Neural-network predictions.

According to ML-r²SCAN+rVV10, a film of tetragonal Ta4N5 (001) on tetragonal tungsten monoboride (001) (remark: this method failed a lab check) has an ideal work of separation (W_sep) of 4.06 J/m^2.
According to ML-r²SCAN+rVV10, Cs3 K1 Rb1 Te4 Tl3 (space group C2) has an effective mass of a hole (m*h) of 2.14 m_0.
At the ML model of a learned potential level, amorphous silicon lanthanum yttrium oxynitride (Si0.55La0.37Y0.08O1.101N0.45) shows a volumetric mass density of 4.52 g/cm3.
According to ML-r²SCAN+rVV10 with HSE06 band edges, Sn(100) on ScPO4(100) (zircon structure) has an electron Schottky barrier of 2.01 eV.
According to ML-DFT-r2SCAN, Al28 P1 V7 W5 (space group Immm) has a predicted E_gap of 0.00 eV.
According to ML-r²SCAN+rVV10 with HSE06 band edges, a N_Se center in ordered AgIn0.5Al0.5Se2 (space group I-4) (in the growth limit that most favours this defect) (remark: further charges may be stable) has a midgap formation energy of 2.94 eV.
According to ML-DFT-HSE06, O6 Pt1 Te1 Zn1 (space group P-31c) has an optical dielectric constant of 4.74.
According to ML-DFT-r2SCAN, a-Si0.53Mg0.38Ti0.09O1.62 (remark: a learned potential made the glass) has a predicted band gap Eg including band-tail states of 3.22 eV.